Rough figures, taken from calculations and perturbed at random

Q: What does approximate HSE06 hybrid DFT give for an Al-site vacancy paired with a H interstitial in AlAs (remark: v_Al–H_i can rearrange into a lower defect; v_Al can rearrange into a lower defect)?
A: The pair binding energy (V$_{\mathrm{Al}}$[0] + H$_{\mathrm{i}}$[1+] → (V$_{\mathrm{Al}}$-H$_{\mathrm{i}}$)[1+], energy cost of separating the pair) is 0.72 eV.

Task: estimate the approximate HSE06 hybrid DFT result for a B-on-Si substitution paired with a Ge-on-Si substitution in low quartz (SiO$_{2}$).
Answer: pair binding energy (neutral pair from neutral constituents, energy cost of separating the pair) 0.21 eV

Task: estimate the approximate HSE06 hybrid DFT result for a C-on-B substitution paired with a H interstitial in h-BN [P6$_{3}$/mmc].
Answer: pair binding energy (C$_{\mathrm{B}}$[1+] + H$_{\mathrm{i}}$[1-] → (C$_{\mathrm{B}}$-H$_{\mathrm{i}}$)[0], energy cost of separating the pair) 3.21 eV

Q: What does approximate HSE06 hybrid DFT give for a La-on-Hf substitution paired with a Li interstitial in monoclinic HfO$_{2}$?
A: The pair binding energy (neutral pair from neutral constituents, energy cost of separating the pair) is 5.34 eV.

Q: What does approximate HSE06 hybrid DFT give for an In-on-Cd substitution paired with a Cd-site vacancy in CdTe?
A: The pair binding energy (In$_{\mathrm{Cd}}$[1+] + V$_{\mathrm{Cd}}$[2-] → (In$_{\mathrm{Cd}}$-V$_{\mathrm{Cd}}$)[1-], energy cost of separating the pair) is 0.6 eV.

Task: estimate the approximate HSE06 hybrid DFT result for a Ga-on-Zn substitution paired with a N-on-O substitution in ZnO.
Answer: pair binding energy (neutral pair from neutral constituents, energy cost of separating the pair) 2.53 eV

Q: What does approximate HSE06 hybrid DFT give for a Sn-on-Ga substitution paired with a W-on-In substitution in InGaZnO$_{4}$ [P2/m] (alloy with ordered site occupancy) (remark: Sn_Ga–W_In(+2) can rearrange into a lower defect)?
A: The pair binding energy (neutral pair from neutral constituents, energy cost of separating the pair) is 0.17 eV.

Q: What does approximate HSE06 hybrid DFT give for a Mg-on-Ti substitution paired with a H interstitial in anatase TiO$_{2}$ [I4$_{1}$/amd] (remark: the host may rearrange around Mg_Ti–H_i(+2); the host may rearrange around Mg_Ti(+1))?
A: The pair binding energy (Mg$_{\mathrm{Ti}}$[1+] + H$_{\mathrm{i}}$[1+] → (Mg$_{\mathrm{Ti}}$-H$_{\mathrm{i}}$)[2+], energy cost of separating the pair) is 0.26 eV.

Q: What does approximate HSE06 hybrid DFT give for a F-on-N substitution paired with a S-on-N substitution in GaN?
A: The pair binding energy (F$_{\mathrm{N}}$[2+] + S$_{\mathrm{N}}$[1+] → (F$_{\mathrm{N}}$-S$_{\mathrm{N}}$)[3+], energy cost of separating the pair) is -0.9 eV.

Q: What does approximate HSE06 hybrid DFT give for Ga on a lattice site paired with N on a lattice site in Si?
A: The pair binding energy (Ga$_{\mathrm{Si}}$[1-] + N$_{\mathrm{Si}}$[1+] → (Ga$_{\mathrm{Si}}$-N$_{\mathrm{Si}}$)[0], energy cost of separating the pair) is 1.17 eV.

Q: What does approximate HSE06 hybrid DFT give for a Cl-on-S substitution paired with a Re-on-Mo substitution in molybdenite (MoS$_{2}$) [P6$_{3}$/mmc] (remark: the donor level of Re_Mo is probably too deep)?
A: The pair binding energy (Cl$_{\mathrm{S}}$[0] + Re$_{\mathrm{Mo}}$[0] → (Cl$_{\mathrm{S}}$-Re$_{\mathrm{Mo}}$)[0], energy cost of separating the pair) is 0.1 eV.

Task: estimate the approximate HSE06 hybrid DFT result for Fe on Ga's site next to In on Ga's site in beta-Ga2O3 [C2/m].
Answer: pair binding energy (neutral pair from neutral constituents, energy cost of separating the pair) 0.1 eV

Task: estimate the approximate HSE06 hybrid DFT result for a N-on-As substitution paired with a S-on-As substitution in GaAs.
Answer: pair binding energy (N$_{\mathrm{As}}$[0] + S$_{\mathrm{As}}$[1+] → (N$_{\mathrm{As}}$-S$_{\mathrm{As}}$)[1+], energy cost of separating the pair) 0.3 eV

Task: estimate the approximate HSE06 hybrid DFT result for a Cl-on-C substitution paired with a P-on-C substitution in 4H-SiC.
Answer: pair binding energy (Cl$_{\mathrm{C}}$[0] + P$_{\mathrm{C}}$[1+] → (Cl$_{\mathrm{C}}$-P$_{\mathrm{C}}$)[1+], energy cost of separating the pair) 0.2 eV

Q: What does approximate HSE06 hybrid DFT give for Ga on the Sb site paired with Ga on the Sb site in GaSb (remark: Ga_Sb(0) may not be converged)?
A: The pair binding energy (neutral pair from neutral constituents, energy cost of separating the pair) is -0.14 eV.

Task: estimate the approximate HSE06 hybrid DFT result for a P-on-Si substitution paired with a Sb-on-Si substitution in zinc-blende SiGe (alloy with ordered site occupancy) (remark: P_Si(+1) can rearrange into a lower defect).
Answer: pair binding energy (P$_{\mathrm{Si}}$[1+] + Sb$_{\mathrm{Si}}$[1+] + e⁻ → (P$_{\mathrm{Si}}$-Sb$_{\mathrm{Si}}$)[1+], energy cost of separating the pair) 0.14 eV

Q: What does approximate HSE06 hybrid DFT give for a N-on-O substitution paired with an Al-site vacancy in θ-Al$_{2}$O$_{3}$ (remark: N_O–v_Al can rearrange into a lower defect; the host may rearrange around v_Al(+1))?
A: The pair binding energy (N$_{\mathrm{O}}$[2+] + V$_{\mathrm{Al}}$[1+] → (N$_{\mathrm{O}}$-V$_{\mathrm{Al}}$)[3+], energy cost of separating the pair) is 6.87 eV.

Task: estimate the approximate HSE06 hybrid DFT result for a F-on-O substitution paired with a Si-on-Hf substitution in HfZrO$_{4}$ [Pc] (alloy with ordered site occupancy) (remark: some electrons of Si_Hf(-2) may be the host's own).
Answer: pair binding energy (F$_{\mathrm{O}}$[1+] + Si$_{\mathrm{Hf}}$[2-] → (F$_{\mathrm{O}}$-Si$_{\mathrm{Hf}}$)[1-], energy cost of separating the pair) 0.75 eV

Task: estimate the approximate HSE06 hybrid DFT result for a Ta-on-W substitution paired with a W-site vacancy in 2H-WSe$_{2}$.
Answer: pair binding energy (Ta$_{\mathrm{W}}$[1-] + V$_{\mathrm{W}}$[0] → (Ta$_{\mathrm{W}}$-V$_{\mathrm{W}}$)[1-], energy cost of separating the pair) -0.04 eV

Task: estimate the approximate HSE06 hybrid DFT result for a Ca-on-Zr substitution paired with a N-on-O substitution in monoclinic ZrO$_{2}$ [P2$_{1}$/c] (remark: the host may rearrange around Ca_Zr–N_O(0)).
Answer: pair binding energy (Ca$_{\mathrm{Zr}}$[2-] + N$_{\mathrm{O}}$[2+] → (Ca$_{\mathrm{Zr}}$-N$_{\mathrm{O}}$)[0], energy cost of separating the pair) 1.15 eV

Task: estimate the approximate HSE06 hybrid DFT result for an O-site vacancy paired with a H interstitial in cubic Y$_{2}$O$_{3}$ (remark: the atom fills the vacancy).
Answer: pair binding energy (V$_{\mathrm{O}}$[2+] + H$_{\mathrm{i}}$[1-] → (V$_{\mathrm{O}}$-H$_{\mathrm{i}}$)[1+], energy cost of separating the pair) 2.97 eV

Q: What does approximate HSE06 hybrid DFT give for a Ge-site vacancy paired with an O-site vacancy in rutile GeO$_{2}$ [P4$_{2}$/mnm] (remark: v_Ge–v_O can rearrange into a lower defect; v_Ge(-4) may not be converged; v_Ge can rearrange into a lower defect)?
A: The pair binding energy (Fermi level at the conduction band minimum, energy cost of separating the pair) is 2 eV.

Task: estimate the approximate HSE06 hybrid DFT result for a Ga-on-Mg substitution paired with a N-on-O substitution in MgO.
Answer: pair binding energy (Ga$_{\mathrm{Mg}}$[1+] + N$_{\mathrm{O}}$[1-] → (Ga$_{\mathrm{Mg}}$-N$_{\mathrm{O}}$)[0], energy cost of separating the pair) 0.81 eV

Q: What does approximate HSE06 hybrid DFT give for a Ge-on-Si substitution paired with a H interstitial in β-Si$_{3}$N$_{4}$?
A: The pair binding energy (neutral pair from neutral constituents, energy cost of separating the pair) is 1 eV.